Neural-network predictions (not calculations)

Crystal & Symmetry & System & Theory & Remark & Result \\
\hline
(312)-oriented VSi surface & C2/m & - & ML-r²SCAN & - & work function φ 4.39 eV \\
GdYAg2O4 & P-3m1 & - & ML-r²SCAN & - & static dielectric constant 11.0 \\
Zr5NbRu6 & Immm & Ru–Zr exchange defect, charge: 0 & ML-r²SCAN & - & antisite pair formation energy (nearby sites) 2.57 eV \\
CsCdGeHg2 & P-1 & - & ML-r²SCAN & - & formation enthalpy -0.15 eV atom⁻¹ \\
ZnGeAs2 & I-42d & Ge antisite on the Zn site & ML-DD-RSH-CAM & further charges may be stable & charge-state transition level (+1/0) referenced to the VBM 1.05 eV \\
Er6IrBr10 & P-1 & - & ML-HSE & 4f levels left out & estimated electronic band gap 0.49 eV \\
(101)-oriented CeFeSi surface & P4/nmm & - & ML-RPBE & - & energy of carbon adsorption with the revised Perdew–Burke–Ernzerhof (RPBE) functional 1.80 eV \\
amorphous SiO2/HfO2 with an oxide layer of 75% Dy and 25% Tm & - & - & ML-r²SCAN & a learned potential made the glass; this method failed a lab check; the HfO2 is largely crystalline & threshold voltage shift ΔV_th -0.350 V \\
RbAgH4N2 & P21/m & (110) surface, from the bulk band edges & ML-r2SCAN+rVV10 & - & ionization potential (IP) 3.81 eV \\
film of Si(110) on SiC2N4(111) & - & - & ML-r2SCAN+rVV10 & this method failed a lab check & separation work 1.33 J/m^2 \\
Pt2InCu & P-6m2 & (11-20) surface & ML-r2SCAN+rVV10 & - & work function φ 4.73 eV \\
Ac2SeS2 & Immm & Ac migration by the interstitial mechanism, charge: 3, path: the easiest & ML-HSE06 on a learned potential's paths & - & migration energy ΔE_m 1.37 eV \\
(11-20)-oriented MoW2Se3S3 surface & P321 & - & ML-r²SCAN & - & surface energy per unit area 1.75 J/m^2 \\
Y3Li3Bi4 & I-43d & interstitial Bi & ML-r2SCAN+rVV10 with HSE06 band edges & further charges may be stable & charge-state transition level (+1/0) referenced to the VBM 0.30 eV \\
PbSn0.75Zr0.25O3/CaSn0.5Hf0.5O3 heterojunction, coherently strained to (001)-oriented SrSnO3 & - & - & an ML model of a dielectric-dependent hybrid + SOC & this method failed a lab check & ΔE_v (PbZr0.25Sn0.75O3 relative to CaHf0.5Sn0.5O3) 1.16 eV \\
film of TaC(100) on Cu(111) & - & - & ML-r2SCAN+rVV10 & this method failed a lab check & separation work 2.37 J/m^2 \\